formula  symmetry  case  functional  remark  result
Cu3Ga3Te4Se2  C2  N on Te's site  ML-HSE  further charges may be stable  ε(0/−) − Ev 0.03 eV
FeNa2S2  #36  -  ML-r²SCAN  -  low-frequency dielectric constant 10.0
As4FeO14V  #1  -  ML-r²SCAN+U and HSE06  -  ε_inf 3.74
Al4As5Ga(100)  #44  from the bulk band edges  ML-r²SCAN  -  E_vac − E_VBM 5.53 eV
amorphous Al0.57Ta0.28La0.15Ox  -  -  ML-r²SCAN  a learned potential made the glass  low-frequency dielectric constant 13.9
Ca(111) on Si-ended RuSi(111) (caesium chloride structure)  -  -  ML-r²SCAN+rVV10  this method failed a lab check  interfacial work of separation 2.45 J m⁻²
O4SiZn2-II  -  Ru replacing Si (Ru_Si)  an ML model of the study of a defect (r²SCAN, against HSE06's band edges)  further charges may be stable  E_form (mid-gap Fermi level, growth conditions favoring the defect) 2.46 eV
double-layer VPS3  -  -  ML-r²SCAN+rVV10  this method failed a lab check  work of adhesion 0.264 J m⁻²
Cmcm CaPtO3(010) on Ia-3 La2O3(110)  -  -  ML-r²SCAN+rVV10 with HSE06 band edges  -  VBO (CaPtO3 − La2O3) 0.64 eV
As4CsRh4Sr  #65  -  ML-r²SCAN  -  shear modulus G 33.0 GPa
Y8Ge3Se4S  R-3m  -  ML-r²SCAN  -  Drude plasma energy ħΩ_p 3.58 eV
CoLi2Mg6(10-10)  #189  -  ML-r²SCAN  -  E_vac − EF 3.35 eV
amorphous Bi78Li22 oxide  -  -  ML-r²SCAN+rVV10  a learned potential made the glass  formation energy -1.38 eV per atom
Co3Pt5  #12  -  ML-r²SCAN  -  ΔHf -0.10 eV per atom
AgHg2InS4  #121  temp. 300 K  ML-r²SCAN  -  isotopically pure κph 0.49 W/(m K)
Ba2MgAu  R3m  (31-42) surface  ML-r²SCAN  -  specific surface energy 0.36 J m⁻²
β-Al0.5In0.25Ga1.25O3/β-Al0.5Ga1.5O3 heterojunction, (−201) orientation, at the in-plane lattice constant of β-In0.25Ga1.75O3  -  -  an ML model of a dielectric-dependent hybrid + spin-orbit coupling  this method failed a lab check  VBO (β-Al0.5In0.25Ga1.25O3 − β-Al0.5Ga1.5O3) 0.11 eV
ThBi4As  I-4  -  ML-r²SCAN+rVV10  -  ΔHf -0.33 eV per atom
La–Pb–Ge glass (52 at.% La, 21 at.% Pb and 27 at.% Ge)  -  -  ML-r²SCAN with HSE06's shift  a learned potential made the glass; this method failed a lab check  estimated Tauc-plot optical bandgap 1.73 eV
Ir/ZnO(000-1) contact  -  -  ML-r²SCAN with HSE06 band edges  this method failed a lab check  Schottky barrier to the conduction band 0.10 eV
AlMnNa  #189  -  ML-PBEsol + spin-orbit coupling  -  ρ(300 K) 74 uOhm cm
amorphous YBLaOx (Y:B:La = 43:40:17)  -  -  ML-r²SCAN+rVV10  a learned potential made the glass  material density 4.61 g/cm³
amorphous SiO2/HfO2 stack with an oxide layer whose cations are 75% thorium and 25% promethium  -  -  ML-r²SCAN  a learned potential made the glass; this method failed a lab check; the HfO2 is largely crystalline  threshold-voltage change (ΔVTH) -0.420 V
CeI9Mg2Sn  #2  -  ML-r²SCAN+rVV10  -  hole effective mass mh* 14.2 m_0